Surrogate-model predictions

According to surrogate HSE06, Mn at a site normally held by Al and one Ge atom in place of a host Al atom side by side in wurtzite AlN has a complex binding energy, Ge_Al(-1) + Mn_Al(-1) → Ge_Al–Mn_Al(-2) of -0.16 eV.

At the ML-predicted HSE06 level, the Ni interstitial and Cl at a site normally held by O on neighbouring sites in c-In2O3 (remark: shallow levels aren't counted) shows a ε(+2/+1) above the valence band maximum of 1.97 eV.

According to surrogate HSE06, a complex of Ca in place of one Ti atom and a Ge_Ti substitution in anatase (TiO2) has a complex binding energy with E_F at the host's own trapped hole's level of 0.15 eV.

According to ML-predicted HSE06, Cd on the Si site paired with In substituting for Si in orthorhombic Si2N2O has a binding energy of the neutral pair of 0.63 eV.

At the ML-predicted HSE06 level, the W-on-Ga substitution adjacent to Ta on the Ga sublattice in crystalline InGaZnO4, with Ga and Zn ordered in rows shows a stabilization energy of the pair in Ta_Ga(+2) + W_Ga(+2) → Ta_Ga–W_Ga(+4) of -1.02 eV.

According to surrogate HSE06, interstitial Ga diffusion in LiTaO3 in R3c (rhombohedral, charge +3) has a migration barrier of 1.89 eV.

At the estimated HSE06 level, a complex of I substituting for O and the W-on-Hf substitution at nearest-neighbour separation in zircon-type HfSiO4 shows an energy gain upon I_O(-1) + W_Hf(-1) → I_O–W_Hf(-2) of 1.85 eV.

According to ML-estimated HSE06, Te substituting for O next to Ta occupying one Sn site in rutile SnO2 (remark: shallow levels aren't counted) has a location of ε(+3/+1) above the valence band edge of 0.91 eV.

According to ML-HSE06, the Cr_i-Cu_i complex in α-quartz SiO2 has a stabilization energy of the pair in Cr_i(+2) + Cu_i(+2) → Cr_i–Cu_i(+4) of -2.42 eV.

At the estimated HSE06 level, the 1NN complex of B on the Hf sublattice with Mg substituting for Hf in monoclinic HfO2 in P21/c shows a stabilization energy of the pair in B_Hf(+1) + Mg_Hf(0) → B_Hf–Mg_Hf(+1) of 1.53 eV.

At the ML-HSE06 level, N substituting for O paired with Se replacing an O atom in α-Al2O3 shows a binding energy at E_F = the valence band's top of -0.9 eV.

At the ML-estimated HSE06 level, Mo substituting for In and Si occupying one In site side by side in ZB InP shows a complex binding energy with E_F at the conduction band's bottom of 0.3 eV.

At the ML-HSE06 level, a Sb_Al substitution beside a Ge atom occupying an Al site in zinc-blende AlAs in F-43m shows a stabilization energy of the pair in Ge_Al(+1) + Sb_Al(0) → Ge_Al–Sb_Al(+1) of 0.12 eV.

According to estimated HSE06, a Be atom occupying a Ce site paired with a Fe_i interstitial in fluorite CeO2 (remark: shallow levels aren't counted) has a transition level above valence band (+2/+1) of 1.35 eV.

According to ML-predicted HSE06, the F_i defect directly beside a single Na interstitial in monoclinic ZrO2 has a pair binding energy for a Fermi level at mid-gap of 0.64 eV.

According to surrogate HSE06, F substituting for C adjacent to the Ta-on-Si substitution in 4H-SiC in P63mc (remark: shallow levels aren't counted) has an energy of the +2/+1 transition below the conduction band bottom of 1.43 eV.